Calculated results with some random noise added

At the approximate HSE06 level, Al substituting for Si in the first coordination shell of Hf substituting for Si in low quartz (SiO2) (remark: the host may rearrange around Al_Si–Hf_Si(+1)) shows a binding energy of the pair in charge state +1 of -0.02 eV.
According to approximate HSE06, the first-neighbour pair formed by the O vacancy and Cl at a site normally held by O in α-Al2O3 has a binding energy of the +2 complex of -0.29 eV.